Estimates from a network trained on simulations for materials that may not exist:

Q: What does ML-r2SCAN+U give for MgCrO4 in C2/c?
A: The G is 34.4 GPa.